These calculated values have been blurred a little, so none is exact

C (space group No. 227), diffusion of interstitial Sb, diamond-cubic, singly positive, unpaired electrons: 2 / approximate r2SCAN (remark: The final single points moved r2SCAN's barrier by +0.16 eV, so it depends on the k-points, or on which electronic state a run finds; If the spin changes on the way, to 0 unpaired electrons, the barrier in r2SCAN could be as low as 5.20 eV; If the spin changes on the way, to 0 unpaired electrons, the barrier in HSE06 could be as low as 5.27 eV) / 3D migration barrier 6.34 eV
Nb (space group No. 229), Nb-vacancy-assisted migration of Nb-site Pt, bcc / approximate r2SCAN / 3D migration barrier 1.28 eV
SnO<sub>2</sub> (space group No. 136), diffusion of interstitial Sb, rutile, triply positive / approximate r2SCAN / migration barrier along [1 -1 0] 1.63 eV
TiO<sub>2</sub> (space group No. 136), diffusion of interstitial F, rutile, singly negative / approximate HSE06 (remark: In r2SCAN a form with the displaced host atom further from the guest, or the host further rearranged, lies up to 0.2 eV below the lowest compact form) / migration barrier along [0 0 1] 0.02 eV
Y<sub>2</sub>O<sub>3</sub> (space group No. 206), Y-vacancy-assisted migration of Y-site In, bixbyite, triply negative / approximate r2SCAN / 3D migration barrier 2.38 eV
TaLiO<sub>3</sub> (space group No. 161), diffusion of interstitial Mn, rhombohedral, doubly positive, unpaired electrons: 5 / approximate r2SCAN / 3D migration barrier 2.53 eV
Ge (space group Fd-3m), H migration by the interstitial mechanism, diamond-cubic, charge +1 / approximate r2SCAN / 3D migration barrier 0.43 eV
SiC (space group No. 186), Si-vacancy-assisted migration of Si-site B, 4H, net charge 0, unpaired electrons: 1 / approximate r2SCAN / barrier to migration along the (0 0 1) plane 6.03 eV